Output of a DFT surrogate for real and hypothetical materials (not first-principles results)

| crystal | symmetry | case | method | remark | result |
|---|---|---|---|---|---|
| Pt (110)/monolayer PdSe₂ contact | - | - | ML-r2SCAN+rVV10 with HSE06 band edges | this method failed a lab check | electron barrier 1.00 eV |
| monoclinic HTaSiO₅ | No. 14 | - | ML-r²SCAN | - | mean lattice thermal conductivity with one isotope of each element at 300 K by the Boltzmann equation in r2SCAN 7.1 W/(m K) |
| LaRh₂ deposited on Si (100), with Ca segregated at the interface | - | - | ML-r2SCAN with HSE06 band edges | this method failed a lab check | electron barrier 0.45 eV |
| amorphous Y59Hf21Ta20 oxide | - | - | ML-r²SCAN | a learned potential made the glass | static dielectric constant 19.7 |
| orthorhombic RbGe₂SiP₃ | No. 26 | - | ML-r2SCAN+rVV10 | - | hole mass 0.97 m_e |
| (001)-oriented monoclinic Mg₈Ge surface | No. 12 | - | ML-r²SCAN | - | work function 3.75 eV |
| tetragonal ZnAl₂SiAs₄ | No. 82 | temperature: 300 | ML-r2SCAN+rVV10 | - | mean lattice thermal conductivity with one isotope of each element at 300 K by the Boltzmann equation in r2SCAN 35 W/(m K) |
| In₀.₁₂₅Al₀.₂₅Ga₀.₆₂₅As/In₀.₅₆₂₅Al₀.₄₃₇₅As₀.₅P₀.₅ heterojunction on a (110) GaAs substrate | - | - | ML-HSE06 + SOC | this method failed a lab check | electron barrier from the first layer into the second -0.01 eV |
| monolayer MoSe2 on Bi(0001) | - | - | ML-r2SCAN+rVV10 | - | unrelaxed work of separation 0.29 J/m² |
| rhombohedral Ta₂Fe₃AlSb | No. 160 | hydrogen interstitial defect | an ML model of the study of a defect (r2SCAN+rVV10, against HSE06's band edges) | further charges may be stable | defect's formation energy in mid-gap, under the growth that favours it 1.18 eV |
| monoclinic Zr₆Ti₃Be₂Ru | No. 10 | - | ML-r²SCAN | - | shear modulus 49.0 GPa |
| monoclinic Sc₇Ce₂Se₁₁ | No. 12 | - | ML-r2SCAN+rVV10 | - | energy of formation -1.99 eV/atom |
| melt-quenched amorphous (ZrO₂)₀.₅₇₉(TiO₂)₀.₃₆₈(Ta₂O₅)₀.₀₅₃ | - | - | ML-r2SCAN+rVV10 | a learned potential made the glass | Young's modulus 129 GPa |
| bilayer Au2S | - | - | ML-r2SCAN+rVV10 | this method failed a lab check | work of separation 0.357 J/m² |
| melt-quenched amorphous Al₂O₃–Y₂O₃ (92 mol% Al₂O₃, 8 mol% Y₂O₃) | - | - | ML-r2SCAN+rVV10 | a learned potential made the glass | formation energy -3.29 eV/atom |
| triclinic CsAlAs₂Se₅ | No. 1 | at 300 kelvin | ML-r2SCAN+rVV10 | - | isotopically pure lattice thermal conductivity 0.52 W/(m K) |
| tetragonal FeGa₂Al | No. 102 | Al and Fe on each other's sites, charge: 0 | ML-r²SCAN | - | energy to exchange two nearby atoms 2.38 eV |
| NbN (110) covered by Tl (0001) | - | - | ML-r2SCAN+rVV10 | this method failed a lab check | work of separation 1.60 J/m² |
| triclinic ordered Sr₂LaMo₀.₅W₀.₅O₆ | No. 2 | - | ML-r2SCAN+U | - | shear modulus 51 GPa |
| monoclinic Si(PO₄)(OK) | No. 15 | - | ML-HSE06 | - | electronic permittivity 2.51 |
| tetragonal Sc₈B₃Mn₂ | No. 87 | - | ML-r²SCAN | - | energy of formation -0.23 eV/atom |
| tetragonal Mg₁₅BeSi₁₆As₃₂ | No. 81 | - | ML-r²SCAN | without LO-TO splitting | top optical phonon 424 cm-1 |
| monoclinic ordered Cd₀.₅Zn₀.₅As₂ | No. 14 | strontium-on-zinc substitution | an ML model of the study of a defect (r2SCAN, against HSE06's band edges, with one trapped carrier's self-interaction removed) | further charges may be stable | defect's formation energy in mid-gap, under the growth that favours it 1.85 eV |
| TaVCoPt | Pmmm | (120) surface | ML-r²SCAN | - | work function 4.45 eV |
| (010)-oriented triclinic PrVO₄ surface | No. 1 | - | ML-r²SCAN | 4f levels left out | ionization energy 7.31 eV |
| cubic Sr₄GeAs₄ | No. 218 | - | ML-r2SCAN+rVV10 | - | hole mass 1.06 m_e |
| a-Fe₇₃Ta₁₄Si₄B₉ (at.%) | - | - | ML-r²SCAN | a learned potential made the glass | formation energy 0.06 eV/atom |
| monoclinic C₁₆H₁₆BrNO | No. 4 | at 300 kelvin | ML-r²SCAN | - | isotopically pure lattice thermal conductivity 1.25 W/(m K) |
| a-Fe₄₉Co₂₇Al₁₄B₁₀ (at.%) | - | - | ML-r²SCAN | a learned potential made the glass | density 7.09 g/cm³ |
| (133)-oriented orthorhombic Sc₂TiPd₃ surface | No. 65 | - | ML-r²SCAN | - | surface energy 1.37 J/m2 |
| melt-quenched amorphous (ZnO)₀.₆₉(SiO₂)₀.₃₁ | - | - | ML-r2SCAN with HSE06's shift | a learned potential made the glass; this method failed a lab check | estimated Tauc gap 3.38 eV |
| rhombohedral Nb₂NSe₂ | No. 166 | - | ML-r2SCAN+rVV10, quasi-harmonic to first order | - | mean linear thermal expansion at 300 K by r2SCAN 10.0 10⁻⁶/K |